A fitted model's guesses (not simulated directly)

When amorphous Al43Fe57 at 3.317 g/cm³ is calculated with ML-r2SCAN+rVV10 (remark: a learned potential made the glass), the formation energy is 0.25 eV atom⁻¹.
When Cr2V3O8 (space group C2/m) is calculated with ML-HSE, the high-frequency dielectric constant ε∞ is 5.56.
When chromium aluminum carbide (0001) on barium orthovanadate (01-12) is calculated with ML-r2SCAN+rVV10 (remark: this method failed a lab check), the interfacial work of separation is 1.31 J/m2.
We ran ML-HSE on Br on O's site in Cs8Zn3BeTi4O16 (space group Pm) (remark: further charges may be stable) and found that its E(+/0) - E_VBM is 3.66 eV.